Estimates, from a fitted model

For each compound: ML-estimated volume per atom [Å³]; ML-estimated thermal conductivity [W/mK]; ML-estimated Debye temperature [K]; ML-estimated formation energy [eV/at.]; ML-estimated fusion temperature [K]
Zr9H7I2Ti, 15.55, 11, 326, -0.60, 1600
Ti2H5C3Cs2Si9, 17.01, 3.2, 348, -0.21, 1000
Ce3Al0.99Ga0.01N, 24.3, 6.9, 254, -0.9, 1600
W3N0.7I0.3O9, 14.26, 2.3, 295, -1.9, 1200
H5ZnC3Se3N5, 14.61, 1.6, 213, 0.00, 490
Ag2KPSe4, 25.7, 0.44, 169, -0.45, 890
K3HfH2SeO5F5, 14.95, 1.0, 264, -2.4, 800
Mg(KO3)2·2H2O, 11.23, 1.5, 396, -1.2, 680